ML-r2SCAN+rVV10 gives amorphous Ta63Ni25Hf12 oxide (remark: a learned potential made the glass) a ρ of 7.71 g/cc. ML-r2SCAN+rVV10 predicts that BaGeS2 in R3m has a hole effective mass m_p* of 0.71 mₑ.